Estimates for ideal, clean interfaces

HfGe2(010) on Sr3V2O8(01-12) | ML-predicted r²SCAN+rVV10 (remark: this method failed a lab check: work of separation) | work of separation 1.1 J/m²
Sn(110) on TaRuSb(110) | ML-predicted r²SCAN+rVV10 (remark: this method failed a lab check: work of separation) | work of separation 2.3 J/m²
Ag2SO4(011) on Ca2SnO4(010) | ML-predicted r²SCAN+rVV10 | work of separation 1.6 J/m²
C2/m NbSb2(10-1) on P63mc Ru7B3(10-10) | ML-predicted r²SCAN+rVV10 | work of separation 2.8 J/m²
KBr(100) on GaSb(110) | ML-predicted r²SCAN+rVV10 | work of separation 0.2 J/m²
ZrC(100) on FeSe2(010) | ML-predicted r²SCAN+rVV10 (remark: this method failed a lab check: work of separation) | work of separation 0.9 J/m²
VH2(110) on Na(110) | ML-predicted r²SCAN+rVV10 | work of separation 0.9 J/m²
Cmcm Hf3AlN(001) on I4/mmm Sr2TiO4(001) | ML-predicted r²SCAN+rVV10 (remark: this method failed a lab check: work of separation) | work of separation 1.3 J/m²
NbSi2(0001) on PdF4(010) | ML-predicted r²SCAN+rVV10 (remark: this method failed a lab check: work of separation) | work of separation 5.2 J/m²
Ga(010) on TiN(001) (rock salt structure) | ML-predicted r²SCAN+rVV10 (remark: this method has passed no lab check, and failed one on pairs that react) | work of separation 1.2 J/m²
fluorite-structured CdF2(110)/Al3Sc(111) interface | ML-predicted r²SCAN+rVV10 (remark: this method failed a lab check: a work of adhesion's change between two substrates) | work of separation 1.5 J/m²
Im-3m Mo(100) on P63/mmc La(0001) | ML-predicted r²SCAN+rVV10 | work of separation 3.3 J/m²
Fm-3m HfB12(111) on P42/mnm RuO2(101) | ML-predicted r²SCAN+rVV10 | work of separation 4.1 J/m²
HoRh(110) on CaF2(110) | ML-predicted r²SCAN+rVV10 (remark: this method failed a lab check: work of separation) | work of separation 0.9 J/m²
rhombohedral trifluoride-structured AlF3(11−20)/Ti(0001) interface | ML-predicted r²SCAN+rVV10 (remark: this method failed a lab check: a work of adhesion's change between two substrates) | work of separation 1.4 J/m²
rock salt-structured TiC(110)/Au(001) interface | ML-predicted r²SCAN+rVV10 (remark: this method has passed no lab check, and failed one on pairs that react) | work of separation 2.9 J/m²